Approximate values from a learned model for known or invented materials (not first-principles results).

Calculations on monoclinic Ti3Pd4Zn2 in #12 with ML-r2SCAN yield a v_m of 2.55 km/s.
With ML-r2SCAN, we obtain for tetragonal YSn4 in #87 a v_m of 1.84 km/s.
With ML-r2SCAN, we obtain for TiCu2Al in I-4m2 a v_m of 3.62 km/s.
With ML-r2SCAN+rVV10, we obtain for Rb9Ge2S7 in P213 a v_m of 2.01 km/s.
With ML-r2SCAN, we obtain for monoclinic BaZrGe2Au in #8 a v_m of 2.38 km/s.
With ML-r2SCAN, we obtain for tetragonal CeNi2Sn2 in #139 a v_m of 2.24 km/s.
With ML-r2SCAN+rVV10, we obtain for rhombohedral Ni3S8 in #148 a v_m of 3.89 km/s.
Calculations on rhombohedral MgMn2Al5Zn2Ni2 in #148 with ML-r2SCAN yield a v_m of 3.93 km/s.